Estimated by a model fitted to DFT

According to surrogate HSE06, a substitutional P impurity at the Ga site neighboring a substitutional Zn impurity at the Ga site in GaAs has a binding energy (positive if they attract) (P_Ga(+2) + Zn_Ga(-1) → P_Ga–Zn_Ga(+1)) of 0.62 eV.
At the ML-estimated HSE06 level, Nb on Si's site next to P on Si's site in α-quartz SiO2 (space group P3221) shows a binding energy (positive if they attract) (between neutral defects) of 2.23 eV.
At the estimated HSE06 level, a substitutional As impurity at the O site neighboring a substitutional Si impurity at the O site in beta-Ga2O3 (space group C2/m) shows a binding energy (positive if they attract) (As_O(+1) + Si_O(0) → As_O–Si_O(+1)) of 2.33 eV.
According to ML-predicted HSE06, a substitutional F impurity at the O site neighboring an interstitial Cr atom in HfZrO4 (space group Pc) (long-range-ordered alloy) has a binding energy (positive if they attract) (between neutral defects) of 0.8 eV.